Task: estimate the ML-r2SCAN with HSE06's shift result for a-Ta₀.₄₇Zr₀.₃₈K₀.₁₅Ox (remark: a learned potential made the glass; this method failed a lab check).
Answer: estimated optical gap E_opt from Tauc extrapolation 4.8 eV

Q: What does ML-DFT-r2SCAN give for W₀.₇₆Ti₀.₂₄ amorphous alloy (remark: a learned potential made the glass; the modulus is about 15% above a fully relaxed glass's)?
A: The elastic modulus (E) is 185 GPa.